Compound & Symmetry & Theory & ΔE to next CB [eV] \\
\hline
Pr3Au3Bi4 & I-43d & ML-r2SCAN+rVV10 & 0.0 \\